Neural-network predictions for known or invented materials (not first-principles results).

ML-r²SCAN+rVV10 run on ordered Hg0.25Cd0.75S in I-42m, point defect Vac_{S} (q = 0), S-rich limit finished: formation energy E_f = 2.13 eV